Within ML-r2SCAN+rVV10, the neutral V_Se defect in MnNb2Se4 in C2/m (μ_Se at the Se-rich limit) is found to have an E_f of 3.48 eV. A neutral Li vacancy in LiPS3 in C2/m (Li-rich) was studied in ML-r²SCAN, where its E_f equals 3.90 eV. The neutral V_Rh defect in FeRh3 in Pm-3m (μ_Rh at the Rh-rich limit) was studied in ML-r²SCAN, where its E_f equals 1.87 eV. Within ML-r²SCAN, the neutral V_N defect in Zr8C2N in C2/m (μ_N at the N-rich limit) is found to have an E_f of 4.22 eV. The neutral V_O defect in BaMg6O(PO4)4 in R-3m (μ_O at the O-rich limit) was studied in ML-r2SCAN+U, where its E_f equals 4.95 eV. Within ML-r²SCAN, a neutral Ce vacancy in Ce2Te5 in Cmcm (Ce-rich) is found to have an E_f of 5.60 eV. Within ML-r2SCAN+U, the neutral V_In defect in La5In5Ni5Ru3Pt2O30 in C2/c (μ_In at the In-rich limit) is found to have an E_f of 4.15 eV. The neutral V_In defect in CaIn4O7 in C2/c (μ_In at the In-rich limit) was studied in ML-r²SCAN, where its E_f equals 7.86 eV. The neutral V_Sr defect in LiSrSb in P63/mmc (μ_Sr at the Sr-rich limit) was studied in ML-r2SCAN+rVV10, where its E_f equals 3.83 eV. Within ML-r²SCAN, the neutral V_Re defect in KTlRe2O8 in P-1 (μ_Re at the Re-rich limit) is found to have an E_f of 9.84 eV. Within ML-r²SCAN, the neutral V_Ba defect in Ba7SrPd8 in I4mm (μ_Ba at the Ba-rich limit) is found to have an E_f of 2.02 eV. Within ML-r²SCAN, a neutral Y vacancy in Y2Rh5Ga2Bi in P4/mbm (Y-rich) is found to have an E_f of 3.62 eV.